| compound | functional | density [g/cm³] |
|---|---|---|
| amorphous Ge46Sb15Se15Te24 | an ML model of a learned potential | 5.25 |
| amorphous SiAsSbS (atomic ratio Si:As:Sb:S = 11:34:14:41) | an ML model of a learned potential | 3.41 |
| amorphous Si79Y21 oxide | an ML model of a learned potential | 2.77 |
| amorphous As63Se37 | an ML model of a learned potential | 4.35 |
| amorphous GeAsSe (atomic ratio Ge:As:Se = 18:39:43) | an ML model of a learned potential | 4.31 |
| amorphous GeTeS (atomic ratio Ge:Te:S = 13:40:47) | an ML model of a learned potential | 4.02 |
| amorphous AsSeS (atomic ratio As:Se:S = 35:8:57) | an ML model of a learned potential | 3.04 |
| amorphous Y57Ti22Si21 oxide | an ML model of a learned potential | 4.47 |
| amorphous Al36Si35Sc29 oxynitride with 17% N | an ML model of a learned potential | 3.02 |
| amorphous GeSiPS (atomic ratio Ge:Si:P:S = 36:20:7:37) | an ML model of a learned potential | 3.00 |
| amorphous S71Y26Ta3 oxynitride with 10% N | an ML model of a learned potential | 3.60 |
| amorphous Sr49Si29Al16Ti6 oxynitride with 40% N | an ML model of a learned potential | 3.81 |
| amorphous Sb17Te45Se38 | an ML model of a learned potential | 5.43 |
| amorphous GeSi2Se7 | an ML model of a learned potential | 3.33 |
| amorphous Ga28.5Al11.9Ta2.1O40.8N16.7 | an ML model of a learned potential | 4.34 |
| amorphous Si23.6Al10.5Y2.2O58.6N5.1 | an ML model of a learned potential | 2.61 |
| amorphous GaAsSe (atomic ratio Ga:As:Se = 9:24:67) | an ML model of a learned potential | 4.33 |
| amorphous AsTeS (atomic ratio As:Te:S = 12:8:80) | an ML model of a learned potential | 2.67 |
| amorphous La27.6Y12.4O60 | an ML model of a learned potential | 5.48 |
| amorphous Si17.1Y13.6Ta4.2O65.1 | an ML model of a learned potential | 4.18 |
| amorphous Ti20.5Si10.6Ta2O67 | an ML model of a learned potential | 3.65 |
| amorphous As77Sc23 oxynitride with 23% N | an ML model of a learned potential | 4.04 |
| amorphous S86Al14 oxynitride with 38% N | an ML model of a learned potential | 3.11 |
| amorphous Sc22.6Y11.3Si5.1O61 | an ML model of a learned potential | 4.11 |
| amorphous Ga31.6La8.4O60 | an ML model of a learned potential | 4.75 |
| amorphous GeAsSeS (atomic ratio Ge:As:Se:S = 21:12:44:23) | an ML model of a learned potential | 3.58 |
| amorphous GeSeS (atomic ratio Ge:Se:S = 16:19:65) | an ML model of a learned potential | 2.60 |
| amorphous Si59La26Ir15 oxide | an ML model of a learned potential | 3.90 |
| amorphous Si19.5Y18.7O51.3N10.5 | an ML model of a learned potential | 3.98 |
| amorphous Al20.4Ta12.3Y2.5O64.9 | an ML model of a learned potential | 5.17 |
| amorphous GaAsSe (atomic ratio Ga:As:Se = 22:31:47) | an ML model of a learned potential | 4.54 |
| amorphous Ge27Si19Ga6Te23S25 | an ML model of a learned potential | 3.80 |